These notes report only estimates from a machine-learned model of what the named methods would give, not calculations or measurements. Some random noise has been added.

The surrogate hybrid DFT (HSE06) association energy for neutral defects (positive means attraction) for Ti on Si's site next to interstitial H in HfSiO4 (I41/amd) is 1.0 eV.
Note that the surrogate hybrid DFT (HSE06) Eb for neutral pair from neutral constituents (positive = bound) for interstitial N next to interstitial Zn (N_{i}–Zn_{i}) in tetragonal SnO is 1.7 eV.
The binding energy (positive if they attract) (between neutral defects) obtained with surrogate hybrid DFT (HSE06) for a complex of an Al-on-W substitution and a Zn interstitial defect (Al(W)–Zn(i)) in tungstenite (WS2) (P63/mmc) is 2.0 eV.
For the Na–vacancy complex (Naᵢ–V_{Sb}) in GaSb, the binding energy (positive if they attract) (between neutral defects) at the surrogate hybrid DFT (HSE06) level of theory is 1.0 eV.
If you need the binding energy of the complex for neutral pair from neutral constituents (positive = bound) for a nearest-neighbor Fᵢ–Sb_O pair in cubic Y₂O₃, surrogate hybrid DFT (HSE06) gives 1.2 eV.
The association energy (positive means attraction) for neutral pair from neutral constituents that surrogate hybrid DFT (HSE06) assigns to the H(i)-S(i) complex in 3C-carborundum (F-43m, #216) is 2.1 eV.
Evaluating the binding energy for neutral defects (> 0 is attractive) for the Cu_i-Bi_C associate in zinc-blende SiC with surrogate hybrid DFT (HSE06) gives -0.57 eV.
The binding energy (positive if they attract) (between neutral defects) that surrogate hybrid DFT (HSE06) assigns to a silicon vacancy defect neighboring cadmium substituting for silicon in alpha-quartz silicon dioxide is 3.3 eV.
Surrogate hybrid DFT (HSE06) binding energy E_b (positive if bound) for neutral pair from neutral constituents for a complex of nitrogen in an interstitial position and a scandium substitutional on yttrium in cubic Y2O3 (Ia-3): about 0.89 eV.
We report the surrogate hybrid DFT (HSE06) association energy for neutral pair from neutral constituents (energy released on pairing) for the complex formed by a substitutional Ti impurity at the Hf site and an interstitial Pd atom in o-hafnium(IV) oxide (Pca2$_{1}$) as 1.94 eV.
With surrogate hybrid DFT (HSE06), the binding energy Eb (neutral defects, positive if bound) for a Mo–Ag defect pair (Mo_La–Agᵢ) in rhombohedral LaAlO₃ is 3.7 eV.
We report the surrogate hybrid DFT (HSE06) E_bind for neutral pair from neutral constituents (positive = bound) for Be substituting for Al complexed with a Fe interstitial defect in θ-aluminum(III) oxide (C2/m) as 6.47 eV.
Entry for O on N's site next to S on N's site in BN (F-43m): surrogate hybrid DFT (HSE06) Eb (positive means attraction) for neutral pair from neutral constituents = about 2.3 eV.
Modelling the Mn–S complex (Mn_Zn–S_O) in wurtzite zinc monoxide with surrogate hybrid DFT (HSE06), one finds that the E_b for neutral defects (positive = bound) is 0.0 eV.
Density functional theory with surrogate hybrid DFT (HSE06) puts the pairing energy (isolated defects minus complex) for neutral pair from neutral constituents for a Si–Cr defect pair (Si_O–Cr_i) in ordered Hf0.5Zr0.5O2 (Pc, no. 7, chemically ordered alloy) at 2.78 eV.
For a system consisting of interstitial Na next to interstitial S in h-BN (P63/mmc), the surrogate hybrid DFT (HSE06) binding energy (energy released on pairing) for neutral defects is 4.4 eV.
Within the surrogate hybrid DFT (HSE06) approximation, the binding energy of the complex (energy cost of separating the pair) for neutral defects for an arsenic-for-selenium substitution neighboring a boron-for-zinc substitution in ZnSe takes the value 2.9 eV.
The binding energy for neutral defects (energy released on pairing) for a substitutional Ag impurity at the Cd site adjacent to a substitutional Br impurity at the Te site (Ag_Cd–Br_Te) in zinc-blende CdTe, according to surrogate hybrid DFT (HSE06), is about 1.75 eV.
